According to ML-r²SCAN, the YCu2/BP (001) contact has an interface energy per unit area of 0.01 J/m^2.